Within ML-HSE06 on a learned potential's paths, migration of the magnesium interstitial in cubic MgRa$_{3}$Se$_{4}$ (P-43m) (ion charge: 2, path: the easiest) is found to have a migration barrier of 0.71 eV.

Within ML-HSE06 on a learned potential's paths, Cd migration by the vacancy mechanism in BeCdTe2 (P-4m2) (charge: 2, path: the easiest) is found to have a migration barrier of 0.82 eV.